ML estimates for known or invented materials:

formula & symmetry & case & method & remark & result \\
\hline
Fm-3m MgO(100) on P21/c LaTaO4(001) & - & - & ML-r2SCAN+rVV10 with HSE06 band edges & - & valence band offset ΔEv (positive if lower in LaTaO4) 0.43 eV \\
copper & Fm-3m, no. 225 & isolated Zr solute atom & ML-DFT (r2SCAN) & - & solution energy E_sol (elemental solute reference) 0.72 eV \\
Ca2CrZn3 & R-3m, no. 166 & - & ML-DFT (r2SCAN) & - & bare plasma frequency ωpl 3.80 eV \\
largely disordered BeIr on amorphous ZrO2 & - & - & ML-DFT (r2SCAN) & a learned potential made the glass & unrelaxed W_sep 3.24 J/m^2 \\
Mg2CdZnS4 & I-42m, no. 121 & substitutional Li impurity at the Cd site, at the chemical potential limit most favorable to the defect & ML-r2SCAN with HSE06 band edges & further charges may be stable & energy of defect formation with the Fermi level at the gap centre 0.26 eV \\
amorphous AlSiLaHfOxNy (Al:Si:La:Hf = 82:11:4:3, O:N = 84:16) & - & - & ML-r2SCAN with HSE06's shift & a learned potential made the glass; this method failed a lab check & estimated Tauc optical gap 5.42 eV \\
Sc5Ni4Ge6 & Immm & - & ML-DFT-PBEsol & - & G 75 GPa \\
a-SiLaAlO$_x$ (Si:La:Al = 68:18:14) & - & - & ML-r2SCAN+rVV10 & a learned potential made the glass & formation energy relative to the pure elements -3.16 eV atom⁻¹ \\
amorphous W0.13Ge0.18Sb0.19Se0.5 & - & - & ML-r2SCAN+rVV10 & a learned potential made the glass & formation energy relative to the pure elements -0.22 eV atom⁻¹ \\
antimony & R-3m, no. 166 & - & ML-DFT (r2SCAN) & - & resistivity ρ at 300 K 31.8 μΩ-cm \\
Lu2SrCu2Se5 & P3m1, no. 156 & - & ML-HSEsol & - & total (electronic + ionic) dielectric constant 12.9 \\
F-43m YNiSb (110) deposited on R-3m BaSiF6 (10-10) & - & - & ML-r2SCAN+rVV10 with HSE06 band edges & - & valence band offset ΔEv (positive if lower in BaSiF6) 6.97 eV \\
Ca5BiP2 & I4/mcm & - & ML-r2SCAN+rVV10 & without LO-TO splitting & top zone-centre optical mode 317 cm^-1 \\
monolayer PtSe2 on HfTe2 & - & - & ML-r2SCAN+rVV10 & - & unrelaxed work of adhesion 0.25 J/m^2 \\
Ga7Ni7Sb2As4(010) slab & Imma, no. 74 & - & ML-DFT (r2SCAN) & - & γ_surf 0.69 J/m^2 \\
amorphous As6Si11Se83 & - & - & ML-r2SCAN+D3 & a learned potential made the glass & energy of formation (E_form) -0.09 eV atom⁻¹ \\
monolayer MoTe2 with a Hf0.8Ti0.2O2 overlayer & - & - & ML-r2SCAN with hybrid band edges & a learned potential made the glass; this method failed a lab check & conduction-edge offset (Hf0.8Ti0.2O2 relative to MoTe2) 1.15 eV \\
P4_2/mnm MoO2 (101) covered by Fm-3m HfB12 (111) & - & - & ML-r2SCAN+rVV10 & this method failed a lab check & work of separation W_sep 3.76 J/m^2 \\
CuZnAlSe3(10-1) slab & C2/c, no. 15 & - & ML-DFT (r2SCAN) & - & γ_surf 0.39 J/m^2 \\
Bi3Mg2As3O14 & R-3m, no. 166 & - & ML-DFT (r2SCAN) & - & electron band mass 0.91 m₀ \\
Zr3InN(210) slab & Pm-3m, no. 221 & - & ML-DFT (r2SCAN) & - & γ_surf 1.73 J/m^2 \\
Ca8Pt2Ga & C2/m & - & ML-DFT (r2SCAN) & - & resistivity ρ at 300 K 52 μΩ-cm \\
Ti2CCl2–monolayer HfSe2 interface & - & - & ML-r2SCAN+rVV10 & - & unrelaxed work of adhesion 0.24 J/m^2 \\
Y3SnSe2(01-13) slab & P-3m1, no. 164 & - & ML-r2SCAN+rVV10 & - & γ_surf 0.84 J/m^2 \\
Al2CrHgS5(001) slab & P-1, no. 2 & - & ML-DFT (r2SCAN) & - & VBM depth below vacuum 4.86 eV \\
Fe3AsN(010) slab & Cmcm, no. 63 & - & ML-DFT-PBEsol & - & γ_surf 1.20 J/m^2 \\
As4Se3 & Pnma & - & ML-r2SCAN+rVV10 & - & estimated bandgap 1.70 eV \\
K2Ra3SrBi2At12F4 & P2_1, no. 4 & - & ML-DFT (r2SCAN) & - & electronic part of the relative permittivity at the r²SCAN level 4.74 \\
Cd4P2HBr & P1, no. 1 & - & ML-r2SCAN+rVV10 & - & electron band mass 0.183 m₀ \\
Au3Zn/diamond (110) contact & - & - & ML-DFT (r2SCAN) & - & interface energy 4.45 J/m^2 \\
amorphous Hf0.64Sc0.21Ta0.1Y0.05O1.92 & - & - & ML-r2SCAN+rVV10 & a learned potential made the glass & dens. 8.18 g/cm^3 \\
Na4Mg5Sc2Zn5Pb3 & Amm2, no. 38 & - & ML-DFT (r2SCAN) & - & bulk modulus 36.5 GPa \\